Formula & Symmetry & System & Method & Remark & Result \\
\hline
Fe9Mn3Si4 & Amm2 & (122) surface plane & ML-RPBE & - & adsorption energy of N by RPBE -0.86 eV \\
In & I4/mmm & dilute Ir solute & ML-DFT (r2SCAN) & - & heat of solution from its element 0.75 eV \\
Tl(0001)/SrO(001) & - & - & ML-r2SCAN+rVV10 with HSE06 band edges & - & electron barrier 2.30 eV \\
1L MoSe2 supported on Ti3C2Cl2 & - & - & ML-r2SCAN+rVV10 & - & unrelaxed work of separation 0.28 J/m² \\
MgCa3Sr2 & Cmmm & - & ML-DFT (r2SCAN) & - & plasma frequency 3.18 eV \\
ZnCaSrAsP & Cmc2_1 & (041) surface plane, from the bulk band edges & ML-r2SCAN+rVV10 & - & ionization energy 3.29 eV \\
amorphous Hf71Mg25P4 oxide & - & - & ML-r2SCAN+rVV10 & a learned potential made the glass & Young's modulus 142 GPa \\
P42/nmc ZrO2(001) on R-3c Ga2O3(01-12) & - & - & ML-r2SCAN+rVV10 with HSE06 band edges & - & valence offset (film less substrate) -0.16 eV \\
NpScBa2O6 & Fm-3m & - & ML-DFT (r2SCAN) & - & formation energy -3.49 eV/atom \\
Ba2Rh5Ge4 & Cmce & - & ML-DFT (r2SCAN) & - & predicted band gap 0.00 eV \\
In0.75Ga0.25P/InAs0.6875P0.3125 on InP(001) & - & - & ML-HSE06 with spin–orbit coupling & this method failed a lab check & hole barrier from the first layer into the second -0.34 eV \\
rhombohedral ZnPtF6(01-12) with a B1 NdTe(100) overlayer & - & - & ML-r2SCAN+rVV10 with HSE06 band edges & this method failed a lab check; 4f levels left out & electron barrier 0.91 eV \\
Ag(001)/Pt2Si(100) & - & - & ML-r2SCAN+rVV10 & this method failed a lab check & work of separation 2.43 J/m² \\
BaSeO4 & Pnma & - & ML-DFT (r2SCAN) & - & mean electron effective mass 0.57 m_e \\
ZnSiO3 & I-4 & - & ML-r2SCANh & without LO-TO splitting & highest zone-center phonon frequency 1060 cm-1 \\
BeHgSe2 & Pna2_1 & Be-site Li, at the chemical potential limit most favorable to the defect & ML-r2SCAN with HSE06 band edges & further charges may be stable & formation energy with Fermi level in mid gap 0.16 eV \\
Ca4O6C & P-3 & - & ML-hybrid DFT (HSE06) & - & electronic permittivity 2.96 \\
Ta2CrScN4 & P-3m1 & - & ML-DFT (r2SCAN) & - & predicted band gap 0.00 eV \\
orthorhombic TaVO5(010)/cubic BeSe(110) & - & - & ML-r2SCAN+rVV10 with HSE06 band edges & - & valence offset (film less substrate) -2.97 eV \\
Au10Tl3Al3 & I-43m & (110) surface plane & ML-DFT (r2SCAN) & - & surface energy 0.63 J/m2 \\
MgSiAsP & Cc & As-site Se, at the chemical potential limit most favorable to the defect & ML-r2SCAN with HSE06 band edges & further charges may be stable & formation energy with Fermi level in mid gap 1.04 eV \\
Al3MgLiP4 & Pmn2_1 & - & ML-hybrid DFT (HSE06) & - & formation energy -0.73 eV/atom \\
stack with a mixed oxide of lutetium (50%) and molybdenum (50%) between amorphous SiO2 and amorphous HfO2 & - & - & ML-DFT (r2SCAN) & a learned potential made the glass; this method failed a lab check; the HfO2 is largely crystalline & threshold shift -0.119 V \\
MgH4C4O6 & C2/c & neutral missing O atom, oxygen chemical potential at its upper limit & ML-DFT (r2SCAN) & - & formation energy 3.91 eV \\